ML estimates for possibly hypothetical materials

When a (01-15) slab of Ba12Y4Sc3F45 [R3m, No. 160] is calculated with ML-r²SCAN, the surface energy σ is 0.54 J m-2.